* In(PO3)3 (space group Cc, monoclinic): ML-r²SCAN (remark: without LO-TO splitting) top zone-centre optical mode 1323 cm^-1
* Zr3Mn4Zn2In3 (space group F-43m, cubic): ML-r²SCAN (remark: without LO-TO splitting) top zone-centre optical mode 233 cm^-1
* K2Y3BO4N2 (space group R-3m, rhombohedral): ML-HSE06 (remark: without LO-TO splitting) top zone-centre optical mode 1424 cm^-1
* Rb2ReF6 (space group P-3m1, trigonal): ML-r²SCAN (remark: without LO-TO splitting) top zone-centre optical mode 617 cm^-1
* zirconium(IV) carbonate (Zr(CO3)2) (space group P3m1, trigonal): ML-r2SCAN+U (remark: without LO-TO splitting) top zone-centre optical mode 1626 cm^-1
* Hg2MnZr3O2F12 (space group Imm2, orthorhombic): ML-PBEsol+U (remark: without LO-TO splitting) top zone-centre optical mode 738 cm^-1
* Ga2ZnO4 (space group Pnma, orthorhombic): ML-r²SCAN (remark: without LO-TO splitting) top zone-centre optical mode 727 cm^-1
* Fr3CsSc2Al2Se8 (space group P-1, triclinic): ML-r2SCAN+rVV10 (remark: without LO-TO splitting) top zone-centre optical mode 411 cm^-1